# A fitted model's guesses

1. Re3TaHfO5 (space group I4/m, No. 87): ML-r2SCAN meta-GGA minimum unscreened ħω_p over polarizations 1.51 eV
2. Cd3In2Te6 (space group C2): ML-r2SCAN+rVV10 elastic modulus (E) 36.8 GPa